Rough figures, taken from calculations and perturbed at random

{"compound": "cubic In2O3", "system": "first-neighbour pair formed by a single Hf atom replacing In and N occupying one O site", "method": "approximate HSE06", "E_B (neutral) [eV]": 1.44}
{"compound": "alpha-SnO", "space_group": "P4/nmm", "system": "Y at a Sn site beside a Ga_Sn substitution", "method": "approximate HSE06", "ε(+2/0) − E_V [eV]": 0.37}